A fitted model's guesses for possibly hypothetical materials

a-ZrO2–largely disordered HfPt interface, with 2 O/nm² at the interface; ML-r²SCAN (remark: a learned potential made the glass); unrelaxed W_ad: 4.7 J/m²